{"compound": "LiAg", "space_group": "P2/m", "method": "ML-DFT-r2SCAN", "VLT (10 nm film) [%]": 41.2}